Estimates from a network trained on simulations

the In0.4375Al0.5625As0.375Sb0.625/InSb interface, (001) orientation, at the in-plane lattice constant of In0.375Al0.625Sb was studied in ML-HSE06+SOC (remark: this method failed a lab check), where its valence band lineup (In0.4375Al0.5625As0.375Sb0.625 measured from InSb) equals -0.46 eV.

Within ML-HSE06+SOC, the ZnMgSe (Zn content 75%)/In0.5Al0.3125Ga0.1875P interface, (001) orientation, at the in-plane lattice constant of InP (remark: this method failed a lab check) is found to have a valence band lineup (Zn0.75Mg0.25Se measured from In0.5Al0.3125Ga0.1875P) of -0.53 eV.

the In0.25Ga0.75As0.1875Sb0.8125/In0.375Al0.625As0.6875Sb0.3125 interface, (001) orientation, at the in-plane lattice constant of AlSb was studied in ML-HSE06+SOC (remark: this method failed a lab check), where its valence band lineup (In0.25Ga0.75As0.1875Sb0.8125 measured from In0.375Al0.625As0.6875Sb0.3125) equals 0.43 eV.

CdS0.5Se0.5/In0.875Al0.125P on InP0.625Sb0.375(001) was studied in ML-HSE06+SOC (remark: this method failed a lab check), where its valence band lineup (CdS0.5Se0.5 measured from In0.875Al0.125P) equals -0.62 eV.